Estimates, from a fitted model

For each compound: ML-estimated stiffness coefficient C12 [gigapascals]; ML-estimated Debye temperature θ_D [K]; ML-estimated thermal conductivity [W/(m K)]; ML-estimated enthalpy of formation [eV/atom]
Mn0.4Cr1.6TeO6 = 150 613 10.7 -1.86
FeSbPd2 = 130 208 13.9 -0.34
Cs3KCl4 = 8.8 171 0.75 -2.29
zinc nitrate [Pa-3, #205] = 27.7 288 1.99 -0.64
GaN0.98O0.02 = 137 626 95 -0.75
Ce0.4Pr0.6Ag = 41.4 150 12.2 -0.26
Co3Gd = 91 266 12.2 -0.20
Zr2Te = 79 270 6.4 -0.81
Hg2Ge = 46.5 123 11.8 0.09
Ti3Hg0.42Pd0.58 = 83 336 8.2 -0.28
Ni2HoS2C = 72 354 8.4 -0.84
hafnium sulfate = 86 439 3.65 -2.14
Fe0.5Rh1.5 = 181 432 48.4 -0.09
Ir0.9Fe0.1 = 181 383 57 -0.02
Ca0.03Fe0.97O = 119 451 5.2 -1.47
CrAgNaO4 = 29.2 287 1.24 -1.52
Ga9Ce2Si2Co [P4/nmm, #129] = 50.0 307 16.6 -0.46
Ti0.96Ce0.04 = 78 357 12.3 -0.03
PdN = 148 348 51 0.27
Ti2In2O7 = 141 530 2.46 -2.65
FeBe3H8 = 22.9 726 6.0 -0.12
BaRbF3 = 22.0 245 1.89 -3.64
Sn2Eu2S7 = 34.3 245 1.25 -1.26
In2Mg3Si3O12 = 103 606 4.17 -2.87